Estimated by a model fitted to DFT

ML-r2SCAN+rVV10 run on IrGe4(0001) (P3121)/Sr2Ge(100) (Pnma) junction (remark: this method failed a lab check: work of separation) finished: interface separation energy = 1.8 J/m2
ML-r2SCAN+rVV10 run on Fm-3m TbAs(100) on Pbca ZnAs(010) (remark: this method failed a lab check: work of separation) finished: interface separation energy = 0.9 J/m2
ML-r2SCAN+rVV10 run on P4/mmm FePt(101) on Pmc21 InGaN2(010) [wurtzite (10-10)] (remark: this method failed a lab check: work of separation) finished: interface separation energy = 2 J/m2
ML-r2SCAN+rVV10 run on ZrGe(110) (Pnma)/NdRhO3(100) (Pnma) junction (remark: this method failed a lab check: work of separation) finished: interface separation energy = 3.5 J/m2
ML-r2SCAN+rVV10 run on PdSb2(111) (Pa-3)/Dy(0001) (P63/mmc) junction finished: interface separation energy = 3 J/m2
ML-r2SCAN+rVV10 run on ScNi2(100) (Fd-3m)/Co(0001) (P63/mmc) junction finished: interface separation energy = 3.7 J/m2
ML-r2SCAN+rVV10 run on Pm-3m ThRh3(100) on Pm-3m ScRh3(100) finished: interface separation energy = 5.5 J/m2
ML-r2SCAN+rVV10 run on Pnma NiGe(001) on I41/a CaMoO4(001) (remark: this method failed a lab check: work of separation) finished: interface separation energy = 0.6 J/m2
ML-r2SCAN+rVV10 run on Mo2B(211) (I4/mcm)/FeRh(100) (Pm-3m) junction finished: interface separation energy = 4.7 J/m2
ML-r2SCAN+rVV10 run on Cd(0001) on top of W2B(101) (remark: this method has passed no lab check, and failed one on pairs that react) finished: work of interfacial separation per unit area = 2.4 J/m2
ML-r2SCAN+rVV10 run on I41md NbAs(103) on Pnnm CrB4(100) finished: interface separation energy = 3.3 J/m2
ML-r2SCAN+rVV10 run on TiSi(210) (Pnma)/K2PtCl6(100) (Fm-3m) junction (remark: this method failed a lab check: work of separation) finished: interface separation energy = 0.5 J/m2